These calculated values have been blurred a little, so none is exact

aluminium nitride (AlN), nearest-neighbor Si_{Al}–Be_{Al} pair / approximate hybrid DFT (HSE06) (remark: at or just beyond a band edge in HSE06) / transition level ε(0/2-) measured from the VBM 5.87 eV
rhombohedral perovskite lanthanum aluminum oxide, nearest-neighbor H_{i}–Sr_{La} pair / approximate hybrid DFT (HSE06) / transition level ε(0/2-) measured from the VBM 4.46 eV